# Properties predicted by machine learning for known or invented materials (not simulated directly)

formula & symmetry & functional & bulk modulus B0 [GPa] \\
\hline
CuC2N8·H2O & C2/c & ML-DFT-r2SCAN & 41 \\
Ga4As2O11 & P2_1/c & ML-DFT-r2SCAN & 144 \\
CrTi3CaCl2 & I4_132 & ML-DFT-r2SCAN & 59 \\
ZnCuTi6 & P4/mmm & ML-DFT-r2SCAN & 115 \\